ML-r2SCAN0 gives antimony phosphate (space group I4₁/amd) a high-frequency dielectric constant of 3.44.
ML-HSE predicts that the (001) surface plane of PrSCl (space group P4/nmm) (from the bulk band edges) (remark: 4f levels left out) has a valence band maximum below the vacuum level of 7.01 eV.
ML-r²SCAN predicts that a neutral vacancy on the N sublattice in AuSc₃N (space group Pm3̄m) (N-rich) has a formation enthalpy of 4.69 eV.
ML-r²SCAN gives Bi₂Hf₂N (space group P3̄m1) a G of 19.2 GPa.
ML-r2SCAN+rVV10 gives a SiO₂ (001) [I4̄2d]/GdAlO₃ (001) junction (remark: this method failed a lab check) a work of separation of 2.95 J m-2.
ML-r2SCAN with HSE06's shift predicts that a-In₃₆S₆₄ (remark: a learned potential made the glass; this method failed a lab check) has an estimated optical band gap (Tauc) of 1.84 eV.
ML-r2SCAN+rVV10 gives PrYTl2Te2Se2 (space group R-3m) an electron band mass of 0.84 mₑ.
ML-r2SCAN+U gives Rh and Y on each other's sites in Y2RhO5 (space group C2/c) (charge: 0) a close anti-site pair energy of 2.31 eV.
ML-r2SCAN+rVV10 gives amorphous 77.2ZrO₂·17Al₂O₃·5.8HfO₂ (remark: a learned potential made the glass) a mass density of 5.20 g/cm^3.
ML-r²SCAN predicts that the (410) surface of FeSe2 (space group Pa-3) has an electron work function of 5.18 eV.
an ML model of the study of adsorption in HSE06 (starting from r2SCAN's structures) gives the (100) surface plane of GaCa₂Si (space group Amm2) an energy of hydrogen adsorption with the Heyd–Scuseria–Ernzerhof (HSE06) functional of -0.63 eV.
ML-r2SCAN with HSE06 band edges predicts that Hg on Sr's site in SrHgAsF (space group P4/nmm) (remark: further charges may be stable) has a (0/1−) level relative to the valence band maximum of 0.60 eV.
ML-r2SCAN+rVV10 gives La4PdSb3 (space group I4/mmm) a formation enthalpy of -1.26 eV/atom.
ML-r²SCAN predicts that BaSi₃Ni₃SO₁₃ (space group P31m) (remark: without LO-TO splitting) has a highest phonon wavenumber at q = 0 (without LO–TO splitting) of 1197 cm-1.
ML-r²SCAN predicts that N in Ir at 900 K has a Gibbs energy of GB segregation of -1.09 eV.
ML-r2SCAN+rVV10 gives the (100) surface plane of Ni₉Al₂Mg (space group I4/mmm) an E_surf of 2.44 J m-2.
ML-r2SCAN+rVV10 on a learned potential's paths gives Cd vacancy diffusion in GaCdSbS (space group R3m) (ion charge: 2, path: the easiest) a migration energy of 0.80 eV.
ML-r2SCAN+rVV10 with HSE06 band edges predicts that Se on Cd's site in CdSe (space group P63mc) (remark: further charges may be stable) has a (1+/0) level relative to the valence band maximum of 0.47 eV.
ML-r2SCAN+rVV10 gives wurtzite-structured ZnO (101̄0) with a NiAl (110) overlayer (remark: this method failed a lab check) a work of separation of 1.67 J m-2.
ML-HSE predicts that a-As₇₂Te₂₈ (remark: a learned potential made the glass) has an estimated band gap (tail states excluded) of 1.45 eV.
ML-r²SCAN predicts that Mg₂SbN₃ (space group Cmc2₁) has a static dielectric constant ε0 of 8.9.
ML-r²SCAN predicts that the (111) surface plane of Al₃MnTa₂ (space group Cmcm) has an electron work function of 4.29 eV.
ML-r²SCAN gives BiGd₂SmS₄O₂ (space group R3̄) a clamped-ion permittivity ε∞ computed with the r2SCAN functional of 7.18.
ML-HSE gives the (0001) surface plane of PbMoCrRbF₁₀ (space group P3) (from the bulk band edges) a valence band maximum below the vacuum level of 6.02 eV.
ML-r²SCAN predicts that CuGa₃LaAsSe₂ (space group P4̄m2) has a hole effective mass mh* of 0.46 mₑ.
ML-r2SCAN+rVV10 gives I-42m Cu2CdSiTe4(001) on F-43m BP(111)B (remark: this method failed a lab check) a work of separation of 1.19 J m-2.
ML-r²SCAN gives CoV₃O (space group C222) a ħω_p of 2.06 eV.
ML-r²SCAN gives BiBa₂NO₆ (space group P1) an estimated Eg of 2.25 eV.
ML-r2SCAN+rVV10 with HSE06 band edges gives a ScAl₃ (110) contact to hexagonal CdSe (101̄0) (remark: this method failed a lab check) an n-type SBH of -0.09 eV.
ML-r²SCAN gives the (101) surface plane of Ti₃BBi (space group Cmcm) an E_surf of 1.51 J m-2.
ML-r2SCAN+rVV10 predicts that a rhombohedral MoS₂ (0001)/Sm₂O₂S (0001) junction (remark: this method failed a lab check) has a work of separation of 0.40 J m-2.
ML-PBE0 predicts that Sn₆Al₂₃GdO₄₈ (space group Pm) has an estimated Eg of 5.74 eV.